Surrogate-model predictions

We ran ML-predicted DFT (r2SCAN) on diffusion of interstitial N in BAs (boron arsenide) (F-43m) (zinc-blende, q = +3) and found that its migration barrier is 1.64 eV.
When C substituting for O paired with Mn substituting for Hf in ferroelectric orthorhombic hafnium oxide is calculated with surrogate hybrid DFT (HSE06), the binding energy (positive if they attract) (C_O(-2) + Mn_Hf(-1) → C_O–Mn_Hf(-3)) is 0.3 eV.